Crystal & Space group & Case & Theory & Remark & Result \\
\hline
SnCdAsP & I2$_{1}$2$_{1}$2$_{1}$ & C replacing As ($\mathrm{C_{As}}$) & ML-DD-RSH-CAM & further charges may be stable & transition level ε(-1/0) measured from the VBM 0.00 eV \\
indium monoarsenide & F$\bar{4}$3m & As–In antisite pair, charge: 0 & ML-r²SCAN & - & formation energy of a close antisite pair 2.88 eV \\
amorphous SiO$_{2}$/HfO$_{2}$ gate stack with 50% In–50% Nb oxide dipole layer & - & - & ML-r²SCAN & a learned potential made the glass; this method failed a lab check; the HfO2 is largely crystalline & ΔV$_{th}$ -0.139 V \\
AlZnMg$_{2}$N$_{3}$ & P$\bar{1}$ & - & ML-r²SCAN & without LO-TO splitting & highest Γ-point phonon frequency 761 cm⁻¹ \\
AgTi$_{2}$ZrHf$_{2}$N$_{3}$ & R3m & - & ML-r2SCAN, quasi-harmonic to first order & - & r2SCAN-calculated average linear thermal expansivity at T = 300 K 7.3 ×10⁻⁶ K⁻¹ \\
C12H10AgN5O3 & P-1 & - & ML-HSE06 & - & predicted VBM–CBM gap 3.31 eV \\
Pt(001) on YAlO3(010) (orthorhombic perovskite structure) & - & - & ML-r2SCAN+rVV10 with HSE06 band edges & - & n-type barrier height 4.59 eV \\
Li$_{3}$CsTe$_{2}$ & R32 & - & ML-r²SCAN & - & electron effective mass 0.43 m₀ \\
AgSrP & P6$_{3}$/mmc & O replacing P ($\mathrm{O_{P}}$) & ML-r2SCAN with HSE06 band edges & further charges may be stable & transition level ε(0/+1) measured from the VBM 0.25 eV \\
Ir$_{5}$CrMg$_{2}$B$_{2}$ & P4/mbm & - & ML-r²SCAN & - & formation energy per atom -0.50 eV per atom \\
monolayer GaSe on Ta2Se & - & - & ML-r2SCAN+rVV10 with HSE06 band edges & this method failed a lab check & n-type barrier height 0.50 eV \\
TiSc$_{2}$O$_{5}$ & P2$_{1}$/c & - & ML-r²SCAN & - & predicted VBM–CBM gap 3.75 eV \\